| crystal | theory | remark | valence band offset ΔEv (positive if lower in the substrate) [eV] |
|---|---|---|---|
| Ba2NF (01-12)/InP (111)B heterojunction | ML-r2SCAN+rVV10 with HSE06 band edges | - | 0.3 |
| cubic SrZrO3 (100)/PbClF (001) heterojunction, coincidence cell 2 | ML-r2SCAN+rVV10 with HSE06 band edges | - | 2.0 |
| C2/m HgCdO2(010) on P-3m1 MgCl2(0001) | ML-r2SCAN+rVV10 with HSE06 band edges | - | 3.3 |
| AlInP2 (100) [zincblende (110)]/Cu2ZnSnS4 (100) heterojunction | ML-r2SCAN+rVV10 with HSE06 band edges | - | -0.2 |
| GaSb (110)/Bi2Te2Se (0001) heterojunction | ML-r2SCAN+rVV10 with HSE06 band edges | - | 0.8 |
| P63/mmc YCuO2(10-10) on P42/mnm SnO2(110) | ML-r2SCAN+rVV10 with HSE06 band edges | - | 2.2 |
| YCuS2 (100)/CuGaSe2 (103) heterojunction | ML-r2SCAN+rVV10 with HSE06 band edges | - | -0.9 |
| BaTe2 (101)/Ga2AsP (100) [zincblende (110)] heterojunction | ML-r2SCAN+rVV10 with HSE06 band edges | - | 0.2 |
| F-43m ZnTe(110) on R-3m CdCN2(11-20), fit 3 | ML-r2SCAN+rVV10 with HSE06 band edges | - | 1.1 |
| P-4m2 AlInAs2(100) [zincblende (110)] on P42/mnm SnO2(110) | ML-r2SCAN+rVV10 with HSE06 band edges | - | 2.8 |
| SrCl2 (111)/Ge (100) heterojunction, coincidence cell 2 | ML-r2SCAN+rVV10 with HSE06 band edges | - | -3.9 |
| Pnma Sb2S3(100) on P42/mnm SnO2(100) | ML-r2SCAN+rVV10 with HSE06 band edges | - | 2.5 |
| LaTaO4 (001)/GeSb2Te4 (0001) heterojunction | ML-r2SCAN+rVV10 with HSE06 band edges | - | -2.3 |
| Fm-3m Ar(110) on Cmc21 BaMgF4(010) | ML-r2SCAN+rVV10 with HSE06 band edges | - | -1.0 |
| I-42d MgGeAs2(001) on F-43m ZnTe(100) | ML-r2SCAN+rVV10 with HSE06 band edges | - | -0.1 |
| Immm RbO(001) on Imma SiB3(100) | ML-r2SCAN+rVV10 with HSE06 band edges | - | 0.5 |
| BeO (10-10)/In2O3 (110) heterojunction | ML-r2SCAN+rVV10 with HSE06 band edges | - | -0.4 |
| GeSb2Te4 (0001)/CuInSe2 (101) heterojunction | ML-r2SCAN+rVV10 with HSE06 band edges | - | 0.5 |
| MgWO4 (010)/Ge2ON2 (110) heterojunction | ML-r2SCAN+rVV10 with HSE06 band edges | - | -1.4 |
| RbCaF3 (110)/FeInSe2 (101) [I-42d] heterojunction | ML-r2SCAN+rVV10 with HSE06 band edges | - | -5.1 |
| MgI2 (0001)/NaMgF3 (010) heterojunction | ML-r2SCAN+rVV10 with HSE06 band edges | - | 3.0 |
| Ba2PCl (10-14)/SiC2N4 (100) heterojunction, coincidence cell 2 | ML-r2SCAN+rVV10 with HSE06 band edges | - | 2.2 |
| CaBr2 (100)/HfS2 (0001) heterojunction | ML-r2SCAN+rVV10 with HSE06 band edges | - | -1.4 |
| Rh2O3 (100)/trigonal SiO2 (10-10) heterojunction | ML-r2SCAN+rVV10 with HSE06 band edges | - | 2.3 |
| F-43m GaSb(110) on F-43m InSb(100) | ML-r2SCAN+rVV10 with HSE06 band edges | - | 0.0 |
| R-3m TlErS2(0001) on P42/nmc HfO2(101) | ML-r2SCAN+rVV10 with HSE06 band edges | 4f levels left out | 4.0 |
| Ca2AsI (10-14)/P (010) heterojunction | ML-r2SCAN+rVV10 with HSE06 band edges | - | -0.1 |
| Fm-3m LiCl(100) on P42/nmc ZrO2(101), fit 2 | ML-r2SCAN+rVV10 with HSE06 band edges | - | 0.1 |
| CaMg2As2 (0001)/GeAsSe (001) heterojunction | ML-r2SCAN+rVV10 with HSE06 band edges | - | 1.8 |
| F-43m TiPtGe(110) on R3m InSe(0001), fit 2 | ML-r2SCAN+rVV10 with HSE06 band edges | - | 0.5 |
| P3121 BaZnO2(10-10) on P-3c1 Mg4Nb2O9(0001), fit 2 | ML-r2SCAN+rVV10 with HSE06 band edges | - | 1.2 |
| SrSi6N8 (100)/AgInSe2 (110) heterojunction | ML-r2SCAN+rVV10 with HSE06 band edges | - | -1.4 |